Estimated by a model fitted to DFT

tetragonal Ba2Nb5O9(001)/tetragonal MoO2(100) interface by ML-predicted r²SCAN+rVV10 => interfacial work of separation 1.95 J m-2
orthorhombic Ni2Ge(101)/hexagonal Co(0001) interface by ML-predicted r²SCAN+rVV10 => interfacial work of separation 3.63 J m-2
cubic SrHg(111)/monoclinic TaSb2(10-1) interface by ML-predicted r²SCAN+rVV10 => interfacial work of separation 1.63 J m-2
cubic SrTiO3(100)/cubic SrN2O6(100) interface by ML-predicted r²SCAN+rVV10 => interfacial work of separation 0.61 J m-2
P-3m1 CaI2(0001) on P42/mnm TiO2(100) by ML-predicted r²SCAN+rVV10 => interfacial work of separation 0.17 J m-2
fcc Cu(111)/rhombohedral KLaS2(10-11) interface by ML-predicted r²SCAN+rVV10 (remark: this method failed a lab check: work of separation) => interfacial work of separation 0.87 J m-2
orthorhombic Co2Si(100)/cubic LaSb(100) interface by ML-predicted r²SCAN+rVV10 => interfacial work of separation 2.63 J m-2
P63/mmc PtSn(10-10) on R-3m B(11-20) by ML-predicted r²SCAN+rVV10 (remark: this method failed a lab check: work of separation) => interfacial work of separation 2.12 J m-2
tetragonal Ti5Te4(100)/orthorhombic Ni2Ge(001) interface by ML-predicted r²SCAN+rVV10 => interfacial work of separation 1.57 J m-2
rhombohedral RbLaSe2(10-14)/trigonal Li2ZrF6(10-10) interface by ML-predicted r²SCAN+rVV10 => interfacial work of separation 0.52 J m-2
cubic HfN(100)/orthorhombic BaAg2(011) interface by ML-predicted r²SCAN+rVV10 => interfacial work of separation 1.23 J m-2
fcc Cu(100)/trigonal BaMg2As2(0001) interface by ML-predicted r²SCAN+rVV10 (remark: this method failed a lab check: work of separation) => interfacial work of separation 1.46 J m-2
cubic SrHg(110)/tetragonal TiAl(110) interface by ML-predicted r²SCAN+rVV10 => interfacial work of separation 1.68 J m-2
orthorhombic LaRh(010)/hexagonal ScB2(10-11) interface by ML-predicted r²SCAN+rVV10 => interfacial work of separation 2.2 J m-2
α2-Ti3Al(10-10)/orthorhombic Zr3AlN(010) interface by ML-predicted r²SCAN+rVV10 => interfacial work of separation 4.22 J m-2
cubic TaIr3(100)/monoclinic Hf2Te(100) interface by ML-predicted r²SCAN+rVV10 => interfacial work of separation 3.73 J m-2
body-centered tetragonal In(101)/rutile IrO2(101) interface by ML-predicted r²SCAN+rVV10 => interfacial work of separation 2.29 J m-2
P4/mmm TiAl(101) on F-43m GaP(110) by ML-predicted r²SCAN+rVV10 (remark: this method failed a lab check: work of separation) => interfacial work of separation 2.06 J m-2
monoclinic Ir4Si5(001)/hexagonal NbN(10-11) interface by ML-predicted r²SCAN+rVV10 => interfacial work of separation 3.49 J m-2
Pm-3m Ca3SnO(110) on R-3c AlF3(10-14) by ML-predicted r²SCAN+rVV10 => interfacial work of separation 1.08 J m-2
Rh(111) on wurtzite-structured AlN(11−20) by ML-predicted r²SCAN+rVV10 (remark: this method failed its lab check) => interfacial work of separation 2.54 J m-2
NaCl-type HoS(100)/trigonal Pr2O3(0001) interface by ML-predicted r²SCAN+rVV10 (remark: this method failed a lab check: work of separation) => interfacial work of separation 1.14 J m-2
P-3m1 HfTe2(0001) on Fm-3m LaMg3(111) by ML-predicted r²SCAN+rVV10 => interfacial work of separation 1.23 J m-2
P42/nmc Nb4O5(101) on Cmcm Pd3Te2(110) by ML-predicted r²SCAN+rVV10 => interfacial work of separation 2.01 J m-2
orthorhombic V3B4(112)/face-centered cubic Ni(110) interface by ML-predicted r²SCAN+rVV10 => interfacial work of separation 4.6 J m-2
Pm-3m FeNi3(110) on C2/m Ni3Sn4(20-1) by ML-predicted r²SCAN+rVV10 => interfacial work of separation 3.25 J m-2
monoclinic Hf2Te(100)/rhombohedral BiI3(0001) interface by ML-predicted r²SCAN+rVV10 (remark: this method failed a lab check: work of separation) => interfacial work of separation 0.74 J m-2
Cmcm Y3Ge4(001) on Pnma LaAsTe(001) by ML-predicted r²SCAN+rVV10 (remark: this method failed a lab check: work of separation) => interfacial work of separation 1.07 J m-2
orthorhombic PdSi(101)/orthorhombic SrCO3(100) interface by ML-predicted r²SCAN+rVV10 (remark: this method failed a lab check: work of separation) => interfacial work of separation 0.66 J m-2
Pm-3m NiAl(110) on Pnma LaScO3(001) by ML-predicted r²SCAN+rVV10 (remark: this method failed a lab check: work of separation) => interfacial work of separation 1.59 J m-2
P-3m1 MgO2H2(0001) on R-3 La4Ti3O12(0001) by ML-predicted r²SCAN+rVV10 => interfacial work of separation 1.21 J m-2
tetragonal TiH2(101)/cubic Ba3SnO(110) interface by ML-predicted r²SCAN+rVV10 => interfacial work of separation 0.72 J m-2